Estimates from a network trained on simulations for known or invented materials

Within ML-r²SCAN+rVV10, a bilayer of CuTe2I (remark: this method failed a lab check) is found to have a separation energy per unit area of 0.301 J m⁻². AgAs (P63/mmc) was studied in ML-HSE06, where its estimated bandgap equals 0.00 eV. Within ML-r²SCAN+rVV10, a Pb (001)/Hf-ended SrHfO3 (010) stack (remark: this method failed a lab check) is found to have an interface separation energy of 0.55 J m⁻². Within ML-r2SCAN, monoclinic Y4Zr4Mo2Ir5Ru5 (#12) is found to have an enthalpy of formation of -0.64 eV/atom.